Learned estimates of DFT results for known or invented materials:

We ran ML-r2SCAN meta-GGA on melt-quenched amorphous In44Se15Te41 (remark: a learned potential made the glass) and found that its DC dielectric constant is 19.8.

When Cu2Bi4Te (space group C2/m) is calculated with ML-HSE06 hybrid DFT, the estimated bandgap is 0.00 eV.

We ran ML-r2SCAN with HSE06's shift on melt-quenched amorphous Si0.57Ti0.43O2 (remark: a learned potential made the glass; this method failed a lab check) and found that its estimated Tauc band gap is 4.62 eV.

We ran ML-r2SCAN+U on Rb2FeP2O6(010) surface (space group #12) and found that its surface energy per unit area is 0.43 J/m^2.

When monolayer antimonene on Au(100) is calculated with ML-r2SCAN+rVV10 with HSE06 band edges (remark: this method failed a lab check), the φBn is 0.79 eV.

We ran ML-r2SCAN+rVV10 on a δ-NbN (100)/cubic CdSe (110) junction (remark: this method failed a lab check) and found that its ideal work of separation is 0.87 J/m^2.

When SrVO3 in contact with Ge (111) is calculated with ML-r2SCAN meta-GGA, the interfacial energy is -0.10 J/m^2.

We ran ML-r2SCAN meta-GGA on Rb2UO2F4 (space group C2/m) and found that its effective mass of holes is 13.7 mₑ.

When the V (110)–BeAl2O4 (101) interface is calculated with ML-r2SCAN+rVV10 (remark: this method failed a lab check), the ideal work of separation is 2.24 J/m^2.

We ran ML-r2SCAN with HSE06 band edges on a Ta antisite on the Bi site (TaBi) in orthorhombic BiTaO4 (Δμ at the growth limit of lowest defect ΔHf) (remark: further charges may be stable) and found that its E_form (EF at midgap) is 0.87 eV.

When Y2MgHfO6 (space group #14) is calculated with ML-HSE06 hybrid DFT, the estimated bandgap is 6.57 eV.

When ScFe4Ir3(104) surface (space group #123) is calculated with ML-r2SCAN meta-GGA, the work function Φ is 4.52 eV.